Surrogate-model predictions

Pm-3m MgPd(111) on P63/mmc Zr3Al3C5(0001) by ML-predicted r²SCAN+rVV10 => work of separation 2.85 J/m²
Mo(110) in contact with TiC(001) by ML-predicted r²SCAN+rVV10 (remark: this method has passed no lab check, and failed one on pairs that react) => work of separation 3.9 J/m²
Ba$_4$As$_2$O(001) [I4/mmm] on top of SrCl$_2$(110) [Fm$\bar{3}$m] by ML-predicted r²SCAN+rVV10 => work of separation 0.38 J/m²
LuIr$_2$(110) [Fd$\bar{3}$m] on top of FeGa$_3$(101) [P4$_2$/mnm] by ML-predicted r²SCAN+rVV10 (remark: this method failed a lab check: work of separation) => work of separation 3.88 J/m²
Ni$_3$C(10$\bar{1}$4) [R$\bar{3}$c] on top of Ti$_2$GaN(0001) [P6$_3$/mmc] by ML-predicted r²SCAN+rVV10 => work of separation 5.39 J/m²
LaSb(100) [Fm$\bar{3}$m] on top of Nd(0001) [P6$_3$/mmc] by ML-predicted r²SCAN+rVV10 => work of separation 1.44 J/m²
Pnnm NiSb2(010) on R-3m Ti5Al2C3(0001) by ML-predicted r²SCAN+rVV10 => work of separation 2.96 J/m²
YCu$_5$(0001) [P6/mmm] on top of PbSe(110) [Fm$\bar{3}$m] by ML-predicted r²SCAN+rVV10 (remark: this method failed a lab check: work of separation) => work of separation 1.5 J/m²